Surrogate-model predictions for real and hypothetical materials (not simulated directly):

Sn on AlGaSb2(001) by ML-r²SCAN => interface energy per unit area 0.28 J/m^2
NaIn3S5 (C2/m) by ML-r2SCAN, without spin-orbit coupling, over all directions => me* 0.251 m_e
Hf2MoCo3(10-12) surface (P63/mmc) by ML-r²SCAN => surface formation energy 2.58 J/m^2
Y2TiO5 (Cmc21) by ML-r2SCANh => ε_inf 3.78
Au(111)/ML MoTe2 junction by ML-r2SCAN+rVV10 => work of adhesion W_adh for rigid separation 0.77 J/m^2
PbYCuSe3 (Cmcm), Cu self-interstitial by ML-HSE06 (remark: further charges may be stable) => (0/-) acceptor level above the valence band 1.74 eV
SiMoO4 (C2/c) by ML-r²SCAN => ε_inf 5.32
Y2Ge5 (Pmmn), paired Ge-on-Y and Y-on-Ge antisites, charge: 0 by ML-r²SCAN => total energy change on exchanging the positions of two nearby atoms 2.65 eV
amorphous 41.9Al2O3–38.2BaO–14.7SiO2–5.1Nb2O5 (mol%) by ML-r2SCAN+rVV10 (remark: a learned potential made the glass) => E-modulus 73 GPa
BiScO3/AgTaO3 on KTa0.5Sb0.5O3(001) by an ML model of a dielectric-dependent hybrid+SOC (remark: this method failed a lab check) => VBO (BiScO3 − AgTaO3) 0.20 eV
amorphous Si60K27Na13 oxide by ML-r2SCAN+rVV10 (remark: a learned potential made the glass) => mass density 2.28 g/cm3
MnRhV5 (P4/mmm) by ML-r²SCAN => elastic shear modulus 77 GPa
BaCoIrAs2 (I-4m2), (112) surface by ML-r²SCAN => WF 3.61 eV
Zn3BeAl8O16(1 1 2) surface (P-4m2), from the bulk band edges by ML-HSE06 => valence band maximum below the vacuum level 7.89 eV
Mg2Ge2Se5 (P21/c), O on the Se site, optimal growth conditions for forming the defect by ML-r2SCAN+rVV10 with HSE06 band edges (remark: further charges may be stable) => energy of defect formation with the Fermi level at the gap centre 1.13 eV
CsHgF3(100) (Pm-3m)/Li2PdO2(001) (Immm) by ML-r2SCAN+rVV10 with HSE06 band edges => VBO (CsHgF3 − Li2PdO2) -1.23 eV
SrCuTeF (P4/nmm), neutral Cu vacancy, Cu-rich conditions by ML-r²SCAN => formation energy -0.16 eV
Be in Pd at 400 K by ML-r²SCAN => grain boundary segregation free energy -0.55 eV
AuAl2/Si(001) Schottky contact, with interfacial P by ML-r2SCAN with HSE06 band edges (remark: this method failed a lab check) => electron barrier height 0.49 eV
Sr3TaAs3O (Pnma) by ML-r2SCAN+rVV10 => bulk modulus K 48.4 GPa
Ac3FeGa2S9(0 1 0) surface (C2/m) by ML-r2SCAN+U => valence band maximum below the vacuum level 5.86 eV
NbRh/diamond(111) Schottky contact by ML-r2SCAN with HSE06 band edges (remark: this method failed a lab check) => electron barrier height 4.10 eV
Ba2GeS4 (Pnma) by ML-r²SCAN => bulk modulus K 36.1 GPa
SrZnO (Cmcm) by ML-r²SCAN => predicted band gap 0.00 eV